These calculated values have been blurred a little, so none is exact.

For a Sb-for-Ge substitution next to a Ge-site vacancy in argutite (GeO2) (remark: v_Ge(-4) may not be converged; v_Ge can rearrange into a lower defect), we find the approximate DFT-r2SCAN E_bind (Sb_Ge[+] + V_Ge[4-] -> (Sb_Ge–V_Ge)[3-], positive = bound) to be about 1.92 eV.
What does approximate DFT-HSE06 give for the E_bind (E_F = E_v + E_g/2, positive = bound) of a Mg-for-Zn substitution next to a Sn-for-In substitution in InGaZnO4 (P2/m, chemically ordered alloy)? about -0.62 eV.
This section concerns a Si-for-Al substitution next to a Sr-for-La substitution in rhombohedral LaAlO3 (R-3c), whose E_bind (Si_Al[+] + Sr_La[0] -> (Si_Al–Sr_La)[+], positive = bound) in approximate DFT-HSE06 is about 0.30 eV.
In the approximate DFT-HSE06 description of a Ti-for-Ga substitution next to a Zr-for-Ga substitution in beta-Ga2O3 (C2/m), the E_bind (Ti_Ga[0] + Zr_Ga[+] -> (Ti_Ga–Zr_Ga)[+], positive = bound) is about 0.86 eV.
The approximate PBE0 data give the E_bind (Al_Hf[-] + V_O[2+] -> (Al_Hf–V_O)[+], positive = bound) for Al on Hf's site next to a vacancy of O in HfZrO4 (Pc, an ordered alloy) as about 1.55 eV.
We report the approximate DFT-HSE06 E_bind (F_O[-] + Si_Sc[-] -> (F_O–Si_Sc)[2-], positive = bound) for a F-for-O substitution next to a Si-for-Sc substitution in cubic Sc2O3 (Ia-3) as about 1.19 eV.
Turning to C on Si's site next to interstitial Na in α-quartz SiO2 (P3221) (remark: C_Si–Na_i can rearrange into a lower defect), the approximate PBE0 E_bind (C_Si[+] + Na_i[+] -> (C_Si–Na_i)[2+], positive = bound) amounts to about -0.9 eV.
Evaluating the E_bind (Mg_In[-] + F_i[0] -> (Mg_In–F_i)[-], positive = bound) for a Mg-for-In substitution next to a F interstitial defect in bixbyite In2O3 (remark: Mg_In–F_i can rearrange into a lower defect; F_i can rearrange into a lower defect) with approximate DFT-r2SCAN gives 0.86 eV.
Going by approximate DFT-HSE06, the E_bind (Y_Al[0] + O_i[0] -> (Y_Al–O_i)[0], positive = bound) for Y on Al's site next to interstitial O in α-Al2O3 (R-3c) should be about 0.51 eV.
Our approximate DFT-HSE06 estimate of the E_bind (Y_Zr[0] + Y_Zr[+] -> (Y_Zr–Y_Zr)[+], positive = bound) for an Y-for-Zr substitution next to an Y-for-Zr substitution in monoclinic ZrO2 (remark: the host may rearrange around Y_Zr–Y_Zr(+1); the host may rearrange around Y_Zr(+1)) is about 0.96 eV.
Q: What is the approximate DFT-HSE06 E_bind (Al_Si[-] + Si_Hf[0] -> (Al_Si–Si_Hf)[-], positive = bound) for Al on Si's site next to Si on Hf's site in HfSiO4 (I41/amd) (remark: Al_Si–Si_Hf can rearrange into a lower defect)? A: 1.1 eV.
For reference, the approximate DFT-HSE06 E_bind (Al_Si[-] + Al_Si[-] -> (Al_Si–Al_Si)[2-], positive = bound) for an Al-for-Si substitution next to an Al-for-Si substitution in 4H-SiC (P63mc) is -0.4 eV.
Estimated E_bind (Ga_Hf[-] + N_O[-] -> (Ga_Hf–N_O)[2-], positive = bound) for Ga on Hf's site next to N on O's site in HfZrO4 (Pc, an ordered alloy) (approximate DFT-r2SCAN): about -0.02 eV.
